These calculated values have been blurred a little, so none is exact

- HfO2 (Pca21), interstitial C diffusion, polar orthorhombic, charge +4: approximate r2SCAN migration enthalpy (along [0 0 1]) 1.3 eV
- silicon, Se_Si bound to a nearest-neighbour Si vacancy carrying total charge 0, unpaired electrons: 2: approximate r2SCAN (remark: If the spin changes on the way, to 0 unpaired electrons, the barrier in r2SCAN could be as low as 2.00 eV; If the spin changes on the way, to 0 unpaired electrons, the barrier in HSE06 could be as low as 2.01 eV) migration barrier (in all three dimensions) 2.31 eV
- Al2O3 (R-3c), F_O–V_O complex in the +1 charge state, corundum: approximate r2SCAN (remark: At the highest saddle the closed shell isn't the lowest electronic state) long-range migration barrier (in all three dimensions) 4.79 eV
- bixbyite In2O3, +2 state of the interstitial Be atom: approximate r2SCAN diffusion barrier (in all three dimensions) 1.39 eV
- bixbyite Sc2O3, interstitially diffusing Ar in the 0 charge state: approximate r2SCAN rate-limiting migration barrier (in all three dimensions) 2.86 eV
- YF3 (Pnma), interstitial C atom, q = -2, orthorhombic, unpaired electrons: 2: approximate HSE06 long-range migration barrier (along [0 0 1]) 0.74 eV
- Y2O3 (Ia-3), chlorine migration by the vacancy mechanism, bixbyite, on O's site, paired with a vacancy of O, charge +1: approximate r2SCAN (remark: At the highest saddle the closed shell isn't the lowest electronic state; If the spin changes on the way, to 2 unpaired electrons, the barrier in r2SCAN could be as low as 2.29 eV) migration energy (in all three dimensions) 2.33 eV
- MgO, diffusing Na interstitials in the +1 charge state, rock-salt: approximate r2SCAN energy barrier for diffusion (excluding formation) (in all three dimensions) 0.33 eV
- Ga2O3, mobile interstitial As in the +3 charge state, β-phase: approximate r2SCAN migration barrier (along [0 1 0]) 1.22 eV
- fcc Pt, Si_Pt-V_Pt pair: approximate r2SCAN (remark: The final single points moved r2SCAN's barrier by -0.10 eV, so it depends on the k-points, or on which electronic state a run finds) diffusion barrier (in all three dimensions) 0.7 eV
- HfSiO4, interstitial Al in the +1 charge state, zircon-type: approximate r2SCAN diffusion barrier (in all three dimensions) 1.39 eV
- bcc Nb, O_int: approximate r2SCAN long-range migration barrier (in all three dimensions) 1.26 eV
- SiGe (F-43m), interstitial gold diffusion, ordered zinc-blende, charge -1: approximate HSE06 migration barrier (in all three dimensions) 0.89 eV
- ZrO2 (P21/c), La interstitial, q = +3, monoclinic: approximate r2SCAN migration barrier (along [1 -1 0]) 1.38 eV
- CaF2, B in interstitial configuration, q = +3, fluorite-type: approximate r2SCAN (remark: 1 of the search's elastic bands or relaxations gave no result, which could hide a lower path) kinetic barrier to long-range diffusion (in all three dimensions) 0.58 eV
- GeO2 (P3121), interstitially diffusing Al carrying total charge +3, α-quartz: approximate r2SCAN kinetic barrier to long-range diffusion (along [0 0 1]) 0.25 eV
- rutile titanium dioxide, vanadium diffusing interstitially, q = +5: approximate r2SCAN (remark: In r2SCAN a form with the displaced host atom further from the guest, or the host further rearranged, lies up to 0.3 eV below the lowest compact form) migration barrier (along [0 0 1]) 0.4 eV
- rhombohedral LiTaO3, interstitially diffusing F carrying total charge -1: approximate r2SCAN migration barrier (in all three dimensions) 0.36 eV
- ZnS, Cl on interstitial sites, q = +1, zinc-blende: approximate r2SCAN rate-limiting migration barrier (in all three dimensions) 1.04 eV
- WS2 (P63/mmc), interstitial Ar diffusion, bulk 2H, charge 0: approximate HSE06 (remark: r2SCAN's barrier changed by -0.38 eV from the smaller supercell to the larger, so it may not be converged in the cell's size) energy barrier for diffusion (excluding formation) (within the (0 0 1) plane) 1.03 eV
- CdTe (F-43m), Ni interstitial in the +1 charge state, zinc-blende, unpaired electrons: 1: approximate r2SCAN (remark: The search reached its limit of time before it had tried every likely hop, so a lower path is likelier than usual) hopping barrier for long-range diffusion (in all three dimensions) 0.05 eV
- ZnO, Ga_Zn-V_Zn pair in the -1 charge state, wurtzite: approximate r2SCAN hopping barrier for long-range diffusion (within the (0 0 1) plane) 0.78 eV
- BN (F-43m), Sn on the B site paired with a B vacancy with charge -2, zinc-blende: approximate r2SCAN migration enthalpy (in all three dimensions) 4.47 eV
- fluorite-type NiSi2, interstitially diffusing H: approximate r2SCAN (remark: The final single points moved r2SCAN's barrier by +0.24 eV, so it depends on the k-points, or on which electronic state a run finds) migration barrier (in all three dimensions) 0.31 eV